Rough figures, taken from calculations and perturbed at random

Formula, Space group, Case, Method, Remark, (3+/4+) defect level above the top of the valence band [eV]
HfSiO4, I41/amd, N on O's site next to Ti on Hf's site, approximate HSE06, N_O–Ti_Hf(+4) may not be converged; the host may rearrange around N_O–Ti_Hf(+4), 0.69